Estimated by a model fitted to DFT

- polar orthorhombic HfO2 [Pca2_1], Ag-on-Hf substitution complexed with a N-on-O substitution: ML-HSE06 hybrid DFT (remark: shallow levels aren't counted) transition level above valence band (+1/0) 2 eV